ML-DFT-r2SCAN gives Ta11Te4Mo3S24 (P63/mmc) (remark: without LO-TO splitting) a highest zone-center phonon frequency of 405 cm⁻¹. ML-DFT-r2SCAN predicts that orthorhombic Ba2BiVO6 (No. 36) (remark: without LO-TO splitting) has a highest zone-center phonon frequency of 867 cm⁻¹. ML-r2SCAN+U predicts that rhombohedral SnMoF6 (No. 148) (remark: without LO-TO splitting) has a highest zone-center phonon frequency of 567 cm⁻¹. ML-DFT-r2SCAN gives monoclinic CaPd2F8 (No. 12) (remark: without LO-TO splitting) a highest zone-center phonon frequency of 601 cm⁻¹.